Within ML-HSE06, Ga₂MgMoO₆ [P-1] is found to have an estimated VBM–CBM gap of 1.96 eV.

Fr₄Ag₂VSbS₈ [P1] was studied in ML-HSE06, where its estimated VBM–CBM gap equals 2.24 eV.

Within ML-HSE06, Ag2CdO2 [C2/m] is found to have an estimated VBM–CBM gap of 0.86 eV.

Al4GeO8 [P21] was studied in ML-HSE06, where its estimated VBM–CBM gap equals 5.40 eV.

Within ML-HSE06, AgI₂·2H₂O [C2/m] is found to have an estimated VBM–CBM gap of 1.81 eV.

Within ML-DD-r2SCANH with spin-orbit coupling, CdZnInSbS₂ [Cm] is found to have an estimated VBM–CBM gap of 0.99 eV.

Within ML-HSE06, Bi₁₀Sb₃As₂Se₂₅ [P-1] is found to have an estimated VBM–CBM gap of 0.45 eV.

Ca₆Ta₅Zn₄Fe₁₀N₂₅ [Pnma] was studied in ML-HSE06, where its estimated VBM–CBM gap equals 1.71 eV.

AcAgSe₂ [P2₁/c] was studied in ML-HSE06, where its estimated VBM–CBM gap equals 1.89 eV.

AgC₂S₂O₆F₆ [R-3] was studied in ML-HSE06, where its estimated VBM–CBM gap equals 2.03 eV.

YSc₂Se₄ [Amm2] was studied in ML-HSE06, where its estimated VBM–CBM gap equals 0.00 eV.

Sr₂MgTi₆NiGe₂O₁₄ [P2₁/c] was studied in ML-HSE06, where its estimated VBM–CBM gap equals 1.11 eV.

Sr₂HfMoO₇ [P2₁3] was studied in ML-HSE06, where its estimated VBM–CBM gap equals 3.95 eV.

Li₈Pm₄Bi₄Se₇SO₈ [P4mm] was studied in ML-HSE06 (remark: 4f levels left out), where its estimated VBM–CBM gap equals 1.65 eV.

Within ML-DD-r2SCANH with spin-orbit coupling, AgSbP₂Te₆ [R-3] is found to have an estimated VBM–CBM gap of 0.91 eV.

Al2SbAs [I-42d] was studied in ML-HSE06, where its estimated VBM–CBM gap equals 1.86 eV.